Approximate values: calculated results with some random noise added.

For reference, the approximate r²SCAN segregation energy (from the interior of Si) for GaP on Si(001) with Sb incorporated on Si sites at the interface (0.84 × 10¹⁴ atoms per square centimeter) is about 0.07 eV.
Checked the approximate r²SCAN segregation energy (from the interior of In0.5Al0.5As) for S substituting for As or P at the In0.5Al0.5As/InP(001) interface (0.72 × 10¹⁴ atoms per square centimeter) and got about 0.0 eV.
[approximate HSE06] The segregation energy (from the interior of Si) for Na_i at the Si0.5Ge0.5/Si(110) heterointerface (1.19 × 10¹⁴ atoms per square centimeter) (remark: the alloy is an ordered stand-in) is about -0.32 eV.
Approximate HSE06 puts the segregation energy (from the interior of Ge) for Te in place of Ge or Si at the interface of Ge on Si0.25Ge0.75(001) (1.59×10¹⁴ per cm²) (remark: the alloy is an ordered stand-in) at about -0.11 eV.
Within approximate r²SCAN, the segregation energy (from the interior of Si) for an interfacial In_Ge or In_Si defect in the Ge/Si(001) heterostructure (1.69 × 10¹⁴ atoms per square centimeter) comes to -0.5 eV.
Next is Sb_P at the In0.5Al0.5P/In0.5Ga0.5P(001) interface (1.55 × 10¹⁴ atoms per square centimeter), where approximate HSE06 puts the segregation energy (from the interior of In0.5Ga0.5P) at about 0.04 eV.
In the case of N substituting for As or P at the In0.5Ga0.5As/InP(001) interface (1.43 × 10¹⁴ atoms per square centimeter), the segregation energy (from the interior of InP) from approximate HSE06 is about 0.01 eV.
For the segregation energy (from the interior of GaAs) of the Al0.25Ga0.75As/GaAs(001) heterojunction with an interfacial H interstitial (0.78 × 10¹⁴ atoms per square centimeter), approximate r²SCAN yields about 0.07 eV.
Approximate HSE06 predicts the segregation energy (from the interior of Si0.5Ge0.5) for Pb in place of Ge or Si at the interface of Si0.5Ge0.5 on Si(110) (1.19×10¹⁴ per cm²) (remark: the alloy is an ordered stand-in) to be about -0.02 eV.
For a system consisting of the Si0.5Ge0.5/Si(111) heterojunction with Bi on an interfacial Ge or Si site (0.65 × 10¹⁴ atoms per square centimeter) (remark: the alloy is an ordered stand-in), the approximate r²SCAN segregation energy (from the interior of Si) is 0.0 eV.
For P in place of As at the interface of Al0.25Ga0.75As on GaAs(001) (1.56×10¹⁴ per cm²), we find the approximate r²SCAN segregation energy (from the interior of Al0.25Ga0.75As) to be 0.0 eV.
